{"formula": "monoclinic Ca₂ZrNbN₄", "sg": "P2/m, monoclinic", "xc": "ML-r2SCAN meta-GGA", "predicted VBM–CBM gap [eV]": 0.00}
{"formula": "tetragonal Fe₂Rh₉Sb", "sg": "P4/mmm, tetragonal", "xc": "ML-r2SCAN meta-GGA", "predicted VBM–CBM gap [eV]": 0.00}
{"formula": "Sr2AgSn8", "sg": "P4/mmm", "xc": "ML-r2SCAN meta-GGA", "predicted VBM–CBM gap [eV]": 0.00}
{"formula": "ScAlPt6", "sg": "Fm-3m", "xc": "ML-r2SCAN meta-GGA", "predicted VBM–CBM gap [eV]": 0.00}
{"formula": "Cu2ZnAl", "sg": "P3m1", "xc": "ML-GGA-PBEsol", "predicted VBM–CBM gap [eV]": 0.00}
{"formula": "orthorhombic SrAu₂Te₂", "sg": "Fdd2, orthorhombic", "xc": "ML-r2SCAN meta-GGA", "predicted VBM–CBM gap [eV]": 1.18}
{"formula": "rhombohedral Th₁₂Sc₂ZnO₂₂", "sg": "R3, rhombohedral", "xc": "ML-r2SCAN meta-GGA", "predicted VBM–CBM gap [eV]": 0.03}
{"formula": "cubic Sr₂Ru₃O₉", "sg": "I23, cubic", "xc": "ML-r2SCAN meta-GGA", "predicted VBM–CBM gap [eV]": 0.04}
{"formula": "ThMg10ZrCu6Pd6", "sg": "Pm", "xc": "ML-r2SCAN meta-GGA", "predicted VBM–CBM gap [eV]": 0.00}
{"formula": "orthorhombic Ga₂SiO₅", "sg": "Pmc2₁, orthorhombic", "xc": "ML-r2SCAN meta-GGA", "predicted VBM–CBM gap [eV]": 3.85}
{"formula": "RbBe2InSe4", "sg": "I-4", "xc": "ML-r2SCAN meta-GGA", "predicted VBM–CBM gap [eV]": 2.36}
{"formula": "Zr3Cu2Ir7", "sg": "R-3m", "xc": "ML-r2SCAN meta-GGA", "predicted VBM–CBM gap [eV]": 0.00}
{"formula": "KInP2S7", "sg": "C2", "xc": "ML-r2SCAN meta-GGA", "predicted VBM–CBM gap [eV]": 2.54}
{"formula": "orthorhombic Y₃CuN₄", "sg": "Pmmn, orthorhombic", "xc": "ML-r2SCAN meta-GGA", "predicted VBM–CBM gap [eV]": 0.00}
{"formula": "orthorhombic YMn₂ZnGa₂Au₆", "sg": "Imm2, orthorhombic", "xc": "ML-r2SCAN meta-GGA", "predicted VBM–CBM gap [eV]": 0.00}
{"formula": "YbIrSn", "sg": "P-62m", "xc": "ML-r2SCAN meta-GGA", "predicted VBM–CBM gap [eV]": 0.00}